{"compound": "Ca₂FeCo₃Te₃WO₁₆", "space_group": "No. 87", "method": "ML-r²SCAN+U and HSE06", "static k value": 16.3}
{"compound": "YBiAl₂O₆", "space_group": "No. 11", "method": "ML-r²SCAN+U", "static k value": 34.8}
{"compound": "Ba₂CoTiO₆", "space_group": "No. 12", "method": "ML-r²SCAN+U and HSE06", "static k value": 31.0}
{"compound": "Mo₇Se₂₀", "space_group": "No. 143", "method": "ML-r²SCAN and r²SCAN+rVV10", "static k value": 10.5}
{"compound": "Ca₅Cu₄S₇", "space_group": "No. 194", "method": "ML-HSEsol", "static k value": 12.0}
{"compound": "BaZnOTe", "space_group": "No. 186", "method": "ML-r2SCAN", "static k value": 11.4}
{"compound": "ZnV₃O₈", "space_group": "No. 45", "method": "ML-r2SCAN", "static k value": 13.8}
{"compound": "Rb8Pd3SBr12Cl4", "space_group": "I4/mmm", "method": "ML-r²SCAN and r²SCAN+rVV10", "static k value": 8.2}
{"compound": "MnMo2P6O20", "space_group": "C2/c", "method": "ML-r²SCAN+U and HSE06", "static k value": 7.3}
{"compound": "Sr₃Mg₃Mn₁₀Pt₂O₃₀", "space_group": "No. 14", "method": "ML-r²SCAN+U and HSE06", "static k value": 14.2}
{"compound": "MnTi₂O₅", "space_group": "No. 63", "method": "ML-r²SCAN+U and HSE06", "static k value": 23.1}
{"compound": "BaAsP", "space_group": "No. 5", "method": "ML-r2SCAN", "static k value": 17.0}
{"compound": "Be₂NiO₃", "space_group": "No. 36", "method": "ML-PBEsol", "static k value": 9.7}
{"compound": "SeO₃", "space_group": "No. 14", "method": "ML-r²SCAN and r²SCAN+rVV10", "static k value": 7.5}
{"compound": "TaNbO₅", "space_group": "No. 9", "method": "ML-r2SCAN", "static k value": 37.8}
{"compound": "Ba₂(PO₄)I", "space_group": "No. 14", "method": "ML-r2SCAN", "static k value": 9.2}